ML-r²SCAN+rVV10 gives PbYCuSe3 (space group Cmcm) a mh* of 1.0 m_0.
ML-r2SCAN meta-GGA gives monoclinic Ta₂Zn₅Mo₅ (space group C2/m) a rigidity modulus of 82 GPa.
ML-r2SCAN meta-GGA gives the (10-10) surface of Dy(OH)3 (space group P63/m) (remark: 4f levels left out) an ionization potential (IP) of 5.9 eV.
ML-DD-RSH-CAM predicts that a Na_Ba center in monoclinic BaSr₅O₆ (space group C2/m) (remark: further charges may be stable) has a transition level ε(0/−) measured from the VBM of 1.6 eV.
ML-r²SCAN+rVV10 with HSE06 band edges gives an Au(111) coating on MgF₂(100) a Schottky barrier Φn of 3.2 eV.
ML-r²SCAN+rVV10 gives amorphous Si₀.₇₆Mg₀.₂₄O₀.₉₅₅N₀.₅₃₇ (remark: a learned potential made the glass) an energy of formation ΔEf of -2.2 eV/atom.
ML-r²SCAN+rVV10 gives amorphous Ca44Nb31Al25 oxide (remark: a learned potential made the glass) a Young's modulus (Y) of 83 GPa.
ML-r²SCAN+rVV10 gives a tetragonal CrO₂(100)/tetragonal SrO₂(001) stack (remark: this method failed a lab check) a work of interfacial separation of 0.6 J m⁻².